crystal & space group & system & functional & remark & result \\
\hline
Ca$_{2}$CePaP$_{4}$ & R3m & - & ML-r²SCAN & without LO-TO splitting & highest optical phonon frequency at Γ 304 cm-1 \\
Ba2PoF2 & I4/mmm & - & ML-r2SCAN+rVV10 & - & CBM effective mass 0.79 m0 \\
Ba$_{3}$SeS$_{2}$ & P-3m1 & - & ML-r2SCAN+rVV10 & without LO-TO splitting & highest optical phonon frequency at Γ 219 cm-1 \\
Li$_{2}$HfAs$_{2}$ & P-3m1 & neutral Li-site vacancy (VLi), Li-rich limit & ML-r²SCAN & - & E$_{f}$ 1.28 eV \\